A fitted model's guesses for real and hypothetical materials (not calculations):

[ML-r²SCAN+U] Mn₂NiF₆ in #146: effective hole mass = 13.7 m_0
[ML-r²SCAN+U] Mn₂Ba₄Br₃F₉ in #74: effective hole mass = 11.6 m_0
[ML-r²SCAN+U] CoRu3(SbO4)6 in R3: effective hole mass = 7.9 m_0
[ML-r²SCAN+rVV10] PuRbFrBr₆ in #164: effective hole mass = 5.8 m_0
[ML-r2SCAN] Bi₄Zn₃MgF₂₀ in #8: effective hole mass = 3.8 m_0
[ML-r2SCAN] RhCuZr₂Hf₂N₆ in #2: effective hole mass = 1.30 m_0
[ML-r2SCAN] AgBaCl₄ in #140: effective hole mass = 10.9 m_0
[ML-r2SCAN] Cd₃BeLi₈Cl₁₆ in #6: effective hole mass = 3.4 m_0